Neural-network predictions for possibly hypothetical materials:

With ML-r2SCAN+rVV10, we obtain for amorphous tantalum lanthanum niobium oxide (La/(Ta+La+Nb) = 0.41, Nb/(Ta+La+Nb) = 0.15) (remark: a learned potential made the glass) a density of 6.8 g/cc.
Calculations on Cr4BrRh15 (P4/mmm) with ML-r²SCAN yield an estimated band gap of 0.0 eV.
With ML-r²SCAN, we obtain for MgBeSe2 (Cm) (remark: without LO-TO splitting) a highest optical phonon frequency at Γ of 491 cm-1.
Calculations on P4/nmm LaCuOS(101) on P63/mmc CaIn2P2(10-12), fit 4 with ML-r2SCAN+rVV10 (remark: this method failed a lab check) yield an interfacial work of separation of 1.1 J m⁻².
Calculations on the GaP0.3125Sb0.6875–In0.1875Al0.0625Ga0.75As heterointerface grown on InP(110) with ML-HSE06 + spin-orbit coupling (remark: this method failed a lab check) yield a conduction band offset of In0.1875Al0.0625Ga0.75As with respect to GaP0.3125Sb0.6875 of -0.7 eV.
Calculations on amorphous aluminum niobium yttrium oxide (Nb/(Al+Nb+Y) = 0.24, Y/(Al+Nb+Y) = 0.1) with ML-r2SCAN+rVV10 (remark: a learned potential made the glass) yield a modulus of elasticity in tension of 131 GPa.
Calculations on amorphous Ge12S88 with ML-r2SCAN+D3 (remark: a learned potential made the glass) yield a formation energy E_f of -0.1 eV/atom.
Calculations on the (100) surface of TaPbCrO6 (P4_2nm, No. 102) (from the bulk band edges) with ML-r2SCAN+U yield a valence band maximum below the vacuum level of 7.4 eV.
Calculations on the (10-14) surface of Ca2NH (R-3m) (from the bulk band edges) with ML-HSE06 yield a valence band maximum below the vacuum level of 3.7 eV.
Calculations on Ca5P3 (P63/mcm) with ML-r2SCAN+rVV10 yield a formation energy per atom of -1.3 eV/atom.
With ML-HSE06, we obtain for amorphous tantalum aluminum yttrium oxide (Al/(Ta+Al+Y) = 0.34, Y/(Ta+Al+Y) = 0.09) (remark: a learned potential made the glass) an estimated band gap including tail states of 4.8 eV.
Calculations on H2SeBr6 (R3m, No. 160) with ML-r2SCAN+rVV10 yield a hole mass of 2.6 m0.
Calculations on Hg vacancy in MgHg2CdTe4 (I-42m) (in the growth that favours it most) with ML-r2SCAN+rVV10 with HSE06 band edges (remark: further charges may be stable) yield a formation energy with the Fermi level at midgap of 1.3 eV.
With ML-r²SCAN, we obtain for BiCsRb2Cl6 (Fm-3m, No. 225) a conduction-band effective mass of 0.9 m0.
Calculations on amorphous silicon tantalum aluminum yttrium oxide (Ta/(Si+Ta+Al+Y) = 0.25, Al/(Si+Ta+Al+Y) = 0.21, Y/(Si+Ta+Al+Y) = 0.06) with ML-HSE06 (remark: a learned potential made the glass) yield an estimated band gap including tail states of 5.1 eV.
With ML-r2SCAN+rVV10, we obtain for ordered Ga0.875Al0.125As (F-43m, No. 216) an αV/3 at room temperature of 6 ppm/°C.
Calculations on the Pt3Co–a-HfSiO4 interface with ML-r²SCAN (remark: a learned potential made the glass) yield an unrelaxed work of separation of 0.9 J m⁻².
With ML-r²SCAN, we obtain for the (110) surface of Sr3Pt4Sn4 (I-43m) an electron work function of 2.9 eV.
With ML-HSE06, we obtain for tin on the silicon site in SiO2 (P3_221, No. 154) (remark: further charges may be stable) a (-/0) CTL above the VBM of 6.3 eV.
With ML-r2SCAN+rVV10, we obtain for MgRb2O2 (I4/mmm, No. 139) a hole mass of 4 m0.
With ML-HSE06 + spin-orbit coupling, we obtain for MgS/Zn0.4375Mg0.5625S0.9375Te0.0625 on GaAs(001) (remark: this method failed a lab check) a conduction band offset of Zn0.4375Mg0.5625S0.9375Te0.0625 with respect to MgS of -0.3 eV.
Calculations on the InAs–Al0.4375Ga0.5625As0.25Sb0.75 heterointerface grown on InP(110) with ML-HSE06 + spin-orbit coupling (remark: this method failed a lab check) yield a valence band offset of InAs with respect to Al0.4375Ga0.5625As0.25Sb0.75 of -0.3 eV.
With ML-r2SCAN+rVV10, we obtain for the (100) surface of Sc4Sn11TaSe16 (Cm) an E_surf of 0.3 J m⁻².
With ML-r²SCAN, we obtain for Ca6KCsSi2As2 (P2/m, No. 10) a hole mass of 2.4 m0.
With ML-r²SCAN, we obtain for Hf5Mn9V6Pd8Pt12 (Pm-3m) a bulk modulus B0 of 173 GPa.
With an ML model of a dielectric-dependent hybrid + spin-orbit coupling, we obtain for the β-In0.25Ga1.75O3–β-Al1.5In0.5O3 heterointerface grown on β-Al0.5In0.25Ga1.25O3(−201) (remark: this method failed a lab check) a conduction band offset of β-Al1.5In0.5O3 with respect to β-In0.25Ga1.75O3 of 1.0 eV.
Calculations on amorphous Sb38Ge6Se56 with ML-r2SCAN with HSE06's shift (remark: a learned potential made the glass; this method failed a lab check) yield an estimated Tauc gap of 1.2 eV.
Calculations on the Zn0.6875Cd0.3125Se–InP heterointerface grown on GaAs(001) with ML-HSE06 + spin-orbit coupling (remark: this method failed a lab check) yield a valence band offset of Zn0.6875Cd0.3125Se with respect to InP of -0.4 eV.
Calculations on Pb(001) on rock salt-type LiF(001) with ML-r2SCAN+rVV10 with HSE06 band edges yield an electron barrier height of 6.1 eV.
Calculations on the Zn0.125Cd0.6875Mg0.1875S–CdS heterointerface grown on GaAs(110) with ML-HSE06 + spin-orbit coupling (remark: this method failed a lab check) yield a conduction band offset of CdS with respect to Zn0.125Cd0.6875Mg0.1875S of -0.3 eV.
With ML-r²SCAN, we obtain for Pd3Pt4Cu2 (C2/m) a formation energy per atom of -0.1 eV/atom.
With ML-r²SCAN, we obtain for a dilute W solute in Sn (I41/amd) an enthalpy of solution from the pure element of 3.1 eV.